Sr<sub>2</sub>Sb<sub>2</sub>O<sub>5</sub> (space group Pnma) by ML-DFT (r2SCAN) -> hole mass 1.32 m_e
VPdAgO<sub>4</sub> (space group P-1) by ML-DFT (r2SCAN) -> hole mass 2.80 m_e
MoIn<sub>2</sub>O<sub>6</sub> (space group P4<sub>2</sub>/nnm) by ML-r2SCAN+U -> hole mass 2.26 m_e
C<sub>4</sub>H<sub>6</sub>N<sub>4</sub>O (space group P2<sub>1</sub>/c) by ML-r2SCAN+rVV10 -> hole mass 6.8 m_e
CsRb3K4I8 (space group R-3m) by ML-r2SCAN+rVV10 -> hole mass 2.77 m_e
Cr<sub>2</sub>MnRb<sub>2</sub>S<sub>6</sub> (space group C2/m) by ML-r2SCAN+rVV10 -> hole mass 2.24 m_e
MnNaTlO<sub>2</sub> (space group C2/m) by ML-r2SCAN+U -> hole mass 2.71 m_e
Ba<sub>4</sub>KF<sub>10</sub> (space group C2/m) by ML-DFT (r2SCAN) -> hole mass 10.0 m_e